- rhombohedral ZnHf(BO<sub>3</sub>)<sub>2</sub> (space group #148): ML-r²SCAN with spin–orbit coupling conduction spin splitting 0.0 meV
- monoclinic Mg<sub>6</sub>Ag<sub>5</sub>Cu (space group #10): ML-r2SCAN meta-GGA least unscreened plasma energy over polarisations 7.77 eV
- Li2Nb4O11 (space group R-3c): ML-HSE06 hybrid DFT reflectance below the gap 0.143
- tetragonal Sn<sub>2</sub>Ga (space group #139): ML-r2SCAN meta-GGA cohesive energy 2.91 eV/atom
- hexagonal TbCo6Sn9W2 (space group #194): ML-r2SCAN meta-GGA resistivity times mean free path 27.9 ×10⁻¹⁶ Ω m²
- Li2Co2Pd4Pt (space group P4mm): ML-r2SCAN meta-GGA reflectance (650 nm) 67.7 %
- orthorhombic K<sub>2</sub>MgS<sub>2</sub> (space group #72): ML-r²SCAN+rVV10 estimated least direct gap 3.58 eV
- La2Ti9Bi6Pb3O33 (space group P-1): ML-r²SCAN with spin–orbit coupling valence spin splitting coefficient α 0.0000 eV Å
- triclinic Ba<sub>3</sub>Al<sub>5</sub>Ga<sub>2</sub>N<sub>3</sub>O<sub>7</sub> (space group #2): ML-r2SCAN meta-GGA elastic constant (C13) 54 GPa
- In2Au2Ga3 (space group C2/m): ML-r2SCAN meta-GGA permittivity at 633 nm (ε2) 27.3
- Zn2Si2As3P (space group C2): ML-r2SCAN meta-GGA zero point energy 43.3 meV/atom
- orthorhombic H<sub>3</sub>AsO<sub>4</sub> (space group #31): ML-r2SCAN meta-GGA electron density of states mass 0.56 m_e
- In<sub>0.25</sub>Al<sub>0.75</sub>As<sub>0.4375</sub>Sb<sub>0.5625</sub>/InAs<sub>0.8125</sub>P<sub>0.1875</sub> heterostructure, pseudomorphic on In<sub>0.125</sub>Al<sub>0.875</sub>Sb(001): ML-HSE06 with spin–orbit coupling estimated first layer's gap 1.15 eV
- tetragonal Rb<sub>2</sub>MgSiSe<sub>4</sub> (space group #121): ML-HSE06 hybrid DFT estimated least direct gap with spin-orbit coupling 3.48 eV
- LiInGe2Tl2S2 (space group Pmc21): ML-HSE06 hybrid DFT estimated band gap with spin-orbit coupling 0.38 eV
- triclinic RbInBr<sub>3</sub> (space group #2): ML-r²SCAN+rVV10 shifted to the HSE06 gap onset of direct absorption at 10 per μm 3.82 eV